Machine-learning estimates, not calculations

wurtzite ZnO, F-on-O substitution with the Cu_i defect as its nearest neighbour | estimated HSE06 | fixed-charge binding energy for F_O(+1) + Cu_i(+2) → F_O–Cu_i(+3): -1.08 eV
zinc-blende GaAs, O_As-Se_As complex | estimated HSE06 | fixed-charge binding energy (q = 0): 0.71 eV
β-Ga2O3 [C2/m], I_O-Ti_Ga complex | ML-HSE06 (remark: shallow levels aren't counted) | transition level above valence band (+2/+1): 2.98 eV
α-quartz SiO2, F atom at an interstitial site beside substitutional Cd on the Si sublattice | ML-HSE06 (remark: shallow levels aren't counted) | location of ε(+1/0) above the valence band edge: 0.7 eV
wurtzite GaN, Sc_Ga-Ti_Ga complex | ML-estimated HSE06 | complex binding energy for total charge 0: 0.13 eV
silicon, Cl_Si-Cr_i pair | ML-HSE06 | pair binding energy (Cl_Si(0) + Cr_i(+1) → Cl_Si–Cr_i(+1)): 1.47 eV
h-BN [P63/mmc], C_N-La_B complex | ML-estimated HSE06 (remark: shallow levels aren't counted) | energy of the +2/+1 transition below the conduction band bottom: 5.23 eV
4H-SiC [P63mc], Ga_C-Ta_C pair | ML-estimated HSE06 | energy released by the reaction Ga_C(-1) + Ta_C(+1) → Ga_C–Ta_C(0): 0.63 eV
α-Al2O3 [R-3c], Sc on Al's site next to Si on O's site | ML-estimated HSE06 | binding energy (positive if they attract) (Fermi level at the conduction band's bottom): 0.43 eV
rutile TiO2 [P42/mnm], complex of substitutional Ga on the Ti site and one N atom in place of a host O atom at nearest-neighbour separation | ML-HSE06 | pair binding energy at total charge +6: 0.75 eV
m-HfO2, single O interstitial next to As on the O sublattice | ML-HSE06 | binding energy (positive if they attract) (between neutral defects): 2.71 eV
2H-WSe2, complex of C at a Se site and a W vacancy | surrogate HSE06 | energy released by the reaction C_Se(0) + v_W(0) + h⁺ → C_Se–v_W(+1): 1.2 eV